Estimated by a model fitted to DFT

[ML-r²SCAN+rVV10] fcc Cu(111)/trigonal Rb₂PtC₂(101̄0) stack (remark: this method failed a lab check: work of separation): interface separation energy = 0.55 J m-2
[ML-r²SCAN+rVV10] bcc W(100)/rock-salt ThP(100) stack: interface separation energy = 3.17 J m-2
[ML-r²SCAN+rVV10] fcc Pt(110)/tetragonal CsAgO(110) stack (remark: this method failed a lab check: work of separation): interface separation energy = 1.12 J m-2
[ML-r²SCAN+rVV10] R-3m PdCoO2(01-15) on P63/mmc V2AlC(0001): interface separation energy = 4.72 J m-2
[ML-r²SCAN+rVV10] Fm-3m GeTe(100) on I-42d CdSiAs2(101): interface separation energy = 0.38 J m-2
[ML-r²SCAN+rVV10] Pm-3m ScRh3(111) on Fm-3m AgBr(100) (remark: this method failed a lab check: work of separation): interface separation energy = 1.6 J m-2
[ML-r²SCAN+rVV10] Fm-3m Ag(111) on Cmcm InVO4(001) (remark: this method failed a lab check: work of separation): interface separation energy = 1.45 J m-2
[ML-r²SCAN+rVV10] Ag(001)/BeO(112̄0) (remark: this method failed a lab check: a work of adhesion's change between two substrates): work of interfacial separation per unit area = 0.53 J m-2
[ML-r²SCAN+rVV10] α-V₃S(110)/bcc Mo(100) stack: interface separation energy = 5.35 J m-2
[ML-r²SCAN+rVV10] Pm-3m ThRh3(111) on Fm-3m LaS(100): interface separation energy = 2.18 J m-2
[ML-r²SCAN+rVV10] Im-3m Mo(100) on Pmmn CuTe(001): interface separation energy = 2.31 J m-2
[ML-r²SCAN+rVV10] tetragonal MoO₂(101)/orthorhombic Nb₂C(100) stack: interface separation energy = 3.75 J m-2